Machine-learning estimates:

Zn on Cd's site in MgCdSe2 in P-4m2 (in the growth that favours it most) was studied in ML-r²SCAN+rVV10 with HSE06 band edges (remark: further charges may be stable), where its formation energy for EF in the middle of the band gap equals 0.08 eV.
Within ML-r²SCAN+rVV10 with HSE06 band edges, a substitutional F impurity at the O site in lead hydroxychloride in C2/m, #12 (in the growth limit that most favours this defect) (remark: further charges may be stable) is found to have a formation energy for EF in the middle of the band gap of 0.97 eV.
Within ML-r²SCAN+rVV10 with HSE06 band edges, a native O interstitial in Sn2OF2 in P-3m1, #164 (in the growth limit that most favours this defect) (remark: further charges may be stable) is found to have a formation energy for EF in the middle of the band gap of 0.91 eV.
Within ML-r²SCAN+rVV10 with HSE06 band edges, Zn vacancy in ZnAl2Te3 in C2/m (in the growth that favours it most) (remark: further charges may be stable) is found to have a formation energy for EF in the middle of the band gap of 0.53 eV.
A substitutional S impurity at the O site in cation-ordered rock-salt lithium orthoniobate (in the growth limit that most favours this defect) was studied in ML-r²SCAN with HSE06 band edges (remark: further charges may be stable), where its formation energy for EF in the middle of the band gap equals 1.77 eV.
Within an ML model of the study of a defect (r²SCAN, against HSE06's band edges), a substitutional In impurity at the Ge site in Ba5Ge2N6 in C2/c, #15 (remark: further charges may be stable) is found to have a defect formation energy E_f (EF at midgap, most favorable chemical potentials) of 1.48 eV.
Within ML-r²SCAN with HSE06 band edges, a S-on-Al antisite in Y3Al5S12 in Ia-3d, #230 (in the growth limit that most favours this defect) (remark: further charges may be stable) is found to have a formation energy for EF in the middle of the band gap of 1.96 eV.
Within an ML model of the study of a defect (r²SCAN, against HSE06's band edges), interstitial N in BaSi2O5 in C2/c (remark: further charges may be stable) is found to have a defect formation energy E_f (EF at midgap, most favorable chemical potentials) of 4.59 eV.
Within ML-r²SCAN with HSE06 band edges, a substitutional N impurity at the P site in sodium monophosphide in P2_12_12_1, #19 (in the growth limit that most favours this defect) (remark: further charges may be stable) is found to have a formation energy for EF in the middle of the band gap of 1.79 eV.
Within ML-r²SCAN with HSE06 band edges, a Ca-on-Lu antisite in CaLu2O4 in P2_1/c, #14 (in the growth limit that most favours this defect) (remark: further charges may be stable) is found to have a formation energy for EF in the middle of the band gap of -0.56 eV.
O vacancy in PdTaBO6 in P2/m (in the growth that favours it most) was studied in ML-r²SCAN with HSE06 band edges (remark: further charges may be stable), where its formation energy for EF in the middle of the band gap equals 1.55 eV.
Within ML-r²SCAN+rVV10 with HSE06 band edges, a substitutional Si impurity at the B site in C9H15BN8 in P-1, #2 (in the growth limit that most favours this defect) (remark: further charges may be stable) is found to have a formation energy for EF in the middle of the band gap of 2.31 eV.